| Formula | Method | Remark | Hole barrier from the first layer into the second [eV] |
|---|---|---|---|
| GaAs₀.₀₆₂₅P₀.₈₁₂₅Sb₀.₁₂₅–Al₀.₁₈₇₅Ga₀.₈₁₂₅As heterointerface on Al₀.₅Ga₀.₅P(001) | ML-HSE06 + spin-orbit coupling | this method failed a lab check | -0.1 |
| In₀.₁₈₇₅Al₀.₈₁₂₅As–In₀.₂₅Al₀.₄₃₇₅Ga₀.₃₁₂₅As heterointerface on In₀.₂₅Ga₀.₇₅As(110) | ML-HSE06 + spin-orbit coupling | this method failed a lab check | -0.2 |